These calculated values have been blurred a little, so none is exact

crystal & case & method & neutral complex dissociation energy [eV] \\
\hline
monoclinic HfO2 & F on O's site next to Sn on Hf's site & approximate HSE06 & 1.43 \\